- Ag (001)–CaZrO<sub>3</sub> (001) interface: ML-r2SCAN+rVV10 (remark: this method failed a lab check) work of separation 0.84 J/m²
- Hf (0001)–TaB (111) interface: ML-r2SCAN+rVV10 (remark: this method failed a lab check) work of separation 4.63 J/m²
- Cu (111)–α-cristobalite-structured SiO<sub>2</sub> (001) interface: ML-r2SCAN+rVV10 (remark: this method failed a lab check) work of separation 1.62 J/m²
- Ag (001)–CoSi<sub>2</sub> (111) interface: ML-r2SCAN+rVV10 (remark: this method failed a lab check) work of separation 2.38 J/m²
- Cr(110) on TeO2(100) (paratellurite structure): ML-r2SCAN+rVV10 (remark: this method failed a lab check) work of separation 3.42 J/m²
- Os(0001) on VSi-ended V3Si(001) (A15 structure): ML-r2SCAN+rVV10 (remark: this method failed a lab check) work of separation 5.30 J/m²
- Rh (001)–VSi<sub>2</sub> (11−21) interface: ML-r2SCAN+rVV10 (remark: this method failed a lab check) work of separation 5.18 J/m²
- NiAl (110)–Si-terminated V<sub>3</sub>Si (111) interface: ML-r2SCAN+rVV10 (remark: this method failed a lab check) work of separation 3.27 J/m²
- Ir (001)–SrF<sub>2</sub> (111) interface: ML-r2SCAN+rVV10 (remark: this method failed a lab check) work of separation 0.58 J/m²
- NiAl (110)–Sn-terminated SrSnO<sub>3</sub> (010) interface: ML-r2SCAN+rVV10 (remark: this method failed a lab check) work of separation 2.00 J/m²
- Al<sub>3</sub>Sc (111)–W-terminated WC (0001) interface: ML-r2SCAN+rVV10 (remark: this method failed a lab check) work of separation 3.96 J/m²
- Zn (0001)–SrO-terminated SrTiO<sub>3</sub> (001) interface: ML-r2SCAN+rVV10 (remark: this method failed a lab check) work of separation 0.73 J/m²
- Sr(111) on Nb2C(0001) (anti-CdI2 structure): ML-r2SCAN+rVV10 (remark: this method failed a lab check) work of separation 1.99 J/m²
- CuAu (101)–PbF<sub>2</sub> (111) interface: ML-r2SCAN+rVV10 (remark: this method failed a lab check) work of separation 0.62 J/m²
- Ru (0001)–corundum-structured Ga<sub>2</sub>O<sub>3</sub> (01−12) interface: ML-r2SCAN+rVV10 (remark: this method failed a lab check) work of separation 2.03 J/m²
- Be (0001)–LiNbO<sub>3</sub> (11−20) interface: ML-r2SCAN+rVV10 (remark: this method failed a lab check) work of separation 1.15 J/m²
- V (110)–LiNbO<sub>3</sub> (11−20) interface: ML-r2SCAN+rVV10 (remark: this method failed a lab check) work of separation 3.03 J/m²
- Cr(110) on Sc2Si2O7(110) (thortveitite structure): ML-r2SCAN+rVV10 (remark: this method failed a lab check) work of separation 1.52 J/m²
- Nb (110)–CoSi (001) interface: ML-r2SCAN+rVV10 (remark: this method failed a lab check) work of separation 4.36 J/m²
- Ir (001)–MoC (10−10) interface: ML-r2SCAN+rVV10 (remark: this method failed a lab check) work of separation 5.70 J/m²
- Pt (001)–TaN-terminated Ta<sub>2</sub>N (11−21) interface: ML-r2SCAN+rVV10 (remark: this method failed a lab check) work of separation 5.19 J/m²
- Hf (0001)–Al-terminated V<sub>2</sub>AlC (0001) interface: ML-r2SCAN+rVV10 (remark: this method failed a lab check) work of separation 3.77 J/m²
- Ag(111) on Sc-ended ScB2(11−21) (aluminium diboride structure): ML-r2SCAN+rVV10 (remark: this method failed a lab check) work of separation 1.88 J/m²
- Cu (111)–LaInO<sub>3</sub> (100) interface: ML-r2SCAN+rVV10 (remark: this method failed a lab check) work of separation 1.37 J/m²